- Ba2Au6SnSi in R-3m: ML-r2SCAN meta-GGA width of the energy range where the principal components of Re ε differ in sign 0.00 eV
- tetragonal Er2Cr3Si5 in P4/mnc: ML-r2SCAN meta-GGA solar absorptance α_s (opaque) 48 %
- rhombohedral NaGdTe2 in R-3m: ML-r2SCAN+rVV10 shifted to the HSE06 gap real part of the refractive index at 589 nm with the electric field perpendicular to c 3.1
- CaPdTe in P63mc: ML-r2SCAN meta-GGA reflectivity at 633 nm 41 %
- Rb2EuFeH6 in P-3m1: ML-r2SCAN + spin-orbit coupling coefficient α of the linear-in-k spin splitting in the conduction band 0.000 eV Å
- trigonal KTlF4 in P3121: ML-r2SCAN meta-GGA vibrational contribution to the free energy at 50 K 38 meV atom⁻¹
- monoclinic Ti6MoIn5 in C2/m: ML-r2SCAN meta-GGA DOS(E_F) 0.6 per eV per atom
- monoclinic YSi3In in P21/m: ML-r2SCAN meta-GGA product of resistivity and electron mean free path along the least favourable axis 54 ×10⁻¹⁶ Ω m²